# Learned estimates of DFT results for known or invented materials (not simulated directly)

ML-r²SCAN gives a neutral Ga vacancy in cubic Au2Ga (Fd-3m, cubic) (under gallium-rich conditions) a formation energy without structural relaxation of 0.67 eV.
ML-r²SCAN gives a neutral Si vacancy in triclinic Ta2Zr4Si2B (P1, triclinic) (under silicon-rich conditions) a formation energy without structural relaxation of 4.11 eV.